Estimated by a model fitted to DFT

A complex of W on the Hf site and W in place of one Hf atom in HfO2 in Pca21 was studied in estimated HSE06 (remark: shallow levels aren't counted), where its position of the -2/-4 level above the VBM equals 5.18 eV. Within ML-HSE06, the V_B-Ni_i pair in h-BN (remark: shallow levels aren't counted) is found to have an energy of the 0/-1 transition above the valence band top of 2.11 eV. Substitutional Si on the O site adjacent to the S-on-O substitution in A-type La2O3 was studied in ML-HSE06 (remark: shallow levels aren't counted), where its ε(+4/+2) referenced to the valence band edge equals 2.62 eV. A complex of a single N atom replacing O and the Ti-on-Ge substitution at nearest-neighbour separation in rutile GeO2 was studied in ML-estimated HSE06 (remark: shallow levels aren't counted), where its +5/+3 charge-state transition energy above the VBM equals 0.33 eV. An iron atom occupying a gallium site paired with an extra, interstitial carbon atom in zinc-blende GaSb in F-43m was studied in ML-HSE06 (remark: shallow levels aren't counted), where its +1/-1 level, VBM-referenced equals 0.25 eV. Within ML-HSE06, a complex of a Te_Si substitution and a Co atom at an interstitial site in diamond cubic Si in Fd-3m (remark: shallow levels aren't counted) is found to have a E(+1/0) − E_VBM of 1.1 eV. Within surrogate HSE06, chlorine at a nitrogen site next to a sulfur atom occupying a nitrogen site in wurtzite AlN (remark: shallow levels aren't counted) is found to have an energy of the +1/0 transition above the valence band top of 5.23 eV. Within surrogate HSE06, W at an In site paired with a Be_i interstitial in crystalline InGaZnO4, with Ga and Zn ordered in rows (remark: shallow levels aren't counted) is found to have a transition level above valence band (+3/+2) of 2.79 eV. A nearest-neighbor pair of a Br atom occupying a Te site and Al substituting for Cd in zinc-blende CdTe was studied in surrogate HSE06 (remark: shallow levels aren't counted), where its transition level above valence band (+2/0) equals 1.41 eV. Within ML-estimated HSE06, an Au_C substitution paired with a Ge_C substitution in diamond (remark: shallow levels aren't counted) is found to have a (-1/-2) level measured from the valence band maximum of 4.99 eV. Within ML-predicted HSE06, aluminum in place of one zinc atom paired with carbon substituting for oxygen in wurtzite ZnO (remark: shallow levels aren't counted) is found to have a thermodynamic +1/0 level above the valence band of 1.19 eV. A nearest-neighbor pair of Sn on the C site and Bi at a C site in 4H-SiC in P63mc was studied in ML-predicted HSE06 (remark: shallow levels aren't counted), where its ε(+1/-1) above the valence band maximum equals 2.55 eV. Within surrogate HSE06, a complex of Ca substituting for Al and Li replacing an Al atom in α-Al2O3 in R-3c (remark: shallow levels aren't counted) is found to have a transition level above valence band (+2/+1) of 0.4 eV. B on the Ga site paired with a Cl atom at an interstitial site in wurtzite GaN was studied in ML-predicted HSE06 (remark: shallow levels aren't counted), where its position of the 0/-1 level above the VBM equals 2.85 eV. Within ML-HSE06, lithium replacing an indium atom next to a H_i interstitial in bixbyite In2O3 (remark: shallow levels aren't counted) is found to have a 0/-1 thermodynamic level (from VBM) of 0.86 eV. The 1NN complex of Na on the Be sublattice with one Ga atom in place of a host O atom in wurtzite BeO in P63mc was studied in ML-predicted HSE06 (remark: shallow levels aren't counted), where its position of the +1/0 level above the VBM equals 3.31 eV. Be substituting for Y next to substitutional Nb on the Y sublattice in cubic Y2O3 was studied in ML-estimated HSE06 (remark: shallow levels aren't counted), where its transition level above valence band (0/-1) equals 4.45 eV. Within estimated HSE06, a single Ni interstitial as a nearest neighbour of the P-on-Cu substitution in cuprite Cu2O (remark: shallow levels aren't counted) is found to have a transition level for +2/+1 relative to the VBM of 0.51 eV. Be on Ti's site next to Nb on Sr's site in tetragonal SrTiO3 in I4/mcm was studied in ML-HSE06 (remark: shallow levels aren't counted), where its ε(0/-1) above the valence band maximum equals 2.93 eV. Cu at a site normally held by Si directly beside N on the O sublattice in Si2N2O in Cmc21 was studied in ML-HSE06 (remark: shallow levels aren't counted), where its -2/-3 level relative to the VBM equals 4.03 eV. Substitutional P on the Ge site directly beside the Pt_Ge substitutional defect in diamond-cubic Ge in Fd-3m was studied in ML-HSE06 (remark: shallow levels aren't counted), where its 0/-1 charge-state transition energy above the VBM equals 0.45 eV. Substitutional Nb on the Sn site with interstitial Cu as its nearest neighbour in cassiterite (SnO2) was studied in ML-estimated HSE06 (remark: shallow levels aren't counted), where its ε(+3/+2) above the valence band maximum equals 1.11 eV. Within ML-estimated HSE06, a complex of a single C interstitial and F occupying one O site at nearest-neighbour separation in anatase TiO2 in I41/amd (remark: shallow levels aren't counted) is found to have a +2/+1 ionization level above the VBM of 3.33 eV. Within surrogate HSE06, a complex of a Be_Sn substitution and a copper atom occupying a tin site in alpha-SnO in P4/nmm (remark: shallow levels aren't counted) is found to have a (0/-1) level measured from the valence band maximum of 0.32 eV. A nearest-neighbor pair of substitutional Nb on the Mo sublattice and Na substituting for Mo in molybdenite (MoS2) in P63/mmc was studied in ML-HSE06 (remark: shallow levels aren't counted), where its location of ε(0/-1) above the valence band edge equals 0.04 eV. Within ML-HSE06, Fe on In's site next to P on In's site in zinc-blende InP (remark: shallow levels aren't counted) is found to have a transition level above valence band (+2/+1) of 0.12 eV. Within ML-predicted HSE06, arsenic on the zirconium site paired with a zirconium interstitial in zircon, ZrSiO4 (remark: shallow levels aren't counted) is found to have a +3/+2 level, VBM-referenced of 2.95 eV. The Mo_Zr-Ti_Zr complex in monoclinic ZrO2 was studied in estimated HSE06 (remark: shallow levels aren't counted), where its transition level above valence band (+2/+1) equals 2.81 eV. K on Ga's site next to Na on Ga's site in CuAu-I ordered InGaAs2 in P-4m2 (an ordered alloy) was studied in surrogate HSE06 (remark: shallow levels aren't counted), where its thermodynamic -1/-2 level above the valence band equals 0.34 eV. The nearest-neighbour configuration of interstitial Cu and Ga occupying one Hf site in hafnon, HfSiO4 was studied in ML-estimated HSE06 (remark: shallow levels aren't counted), where its +2/+1 ionization level above the VBM equals 0.75 eV. Interstitial Be next to interstitial Cr in bulk 2H-WS2 was studied in ML-estimated HSE06 (remark: shallow levels aren't counted), where its ε(+2/+1) above the valence band maximum equals 0.74 eV. A complex of Ge substituting for Si and K at a site normally held by Si at nearest-neighbour separation in β-Si3N4 was studied in surrogate HSE06 (remark: shallow levels aren't counted), where its +1/0 thermodynamic level (from VBM) equals 0.94 eV.